Surrogate-model predictions

Q: What does ML-HSE06 give for substitutional Zr on the Cu site as a nearest neighbour of a single Fe atom replacing Cu in cuprite Cu2O (remark: shallow levels aren't counted)?
A: The +1/0 level relative to the VBM is 1.37 eV.

Q: What does ML-HSE06 give for a Te_O substitution beside F at an O site in monoclinic HfO2 (remark: shallow levels aren't counted)?
A: The +3/+1 ionization level above the VBM is 1.79 eV.

Q: What does surrogate HSE06 give for Ti occupying one Ga site next to a single Ni interstitial in β-Ga2O3 [C2/m]?
A: The energy lowering upon pairing, Ti_Ga(+1) + Ni_i(+2) → Ti_Ga–Ni_i(+3) is -0.86 eV.

Q: What does surrogate HSE06 give for a complex of a Sc_Si substitution and interstitial N in 4H-SiC (remark: shallow levels aren't counted)?
A: The transition level above valence band (+2/+1) is 0.12 eV.

Q: What does estimated HSE06 give for the W_Al-Na_i pair in α-Al2O3?
A: The pair binding energy (W_Al(-1) + Na_i(+1) → W_Al–Na_i(0)) is 0.99 eV.

Task: estimate the surrogate r2SCAN result for Zr interstitial carrying total charge +2 in silicon.
Answer: migration enthalpy 1.95 eV

Q: What does ML-predicted HSE06 give for the Si_La-Mn_i complex in hexagonal La2O3 (remark: shallow levels aren't counted)?
A: The E(+2/+1) − E_VBM is 3.51 eV.

Q: What does estimated HSE06 give for Na on In moving with a neighbouring V_In in charge state -5 in In2O3 (bixbyite)?
A: The migration barrier is 1.91 eV.

Q: What does estimated HSE06 give for the 1NN complex of a single Mg atom replacing Sc with the Ni interstitial in cubic Sc2O3 (remark: shallow levels aren't counted)?
A: The +2/+1 thermodynamic level (from VBM) is 1.18 eV.

Task: estimate the ML-estimated HSE06 result for a Hf atom occupying an Al site paired with a Cl interstitial in wurtzite AlN.
Answer: binding energy (positive if they attract) (Hf_Al(+1) + Cl_i(-1) → Hf_Al–Cl_i(0)) 1.33 eV

Task: estimate the ML-predicted HSE06 result for the nearest-neighbour configuration of a single C interstitial and one Li atom in place of a host Si atom in alpha-quartz SiO2 (remark: shallow levels aren't counted).
Answer: transition level above valence band (+1/0) 2.99 eV

Q: What does ML-HSE06 give for interstitial F beside Be on the B site in bulk hexagonal BN?
A: The E_B (neutral) is 3.16 eV.

Task: estimate the ML-predicted HSE06 result for Ta migration by the interstitial mechanism in Si2N2O [Cmc21] (orthorhombic, charge +3).
Answer: kinetic barrier to long-range diffusion 1.27 eV

Task: estimate the ML-predicted HSE06 result for I on the O site paired with a O vacancy, q = +3 in SnO2 (rutile).
Answer: migration barrier 2.49 eV

Q: What does estimated r2SCAN give for Pt atom at an interstitial site [+2] in InP (zinc-blende)?
A: The migration barrier is 1.05 eV.

Q: What does estimated r2SCAN give for interstitial Ta with charge +5 in ZrSiO4 [I41/amd] (zircon-type)?
A: The kinetic barrier to long-range diffusion is 1.15 eV.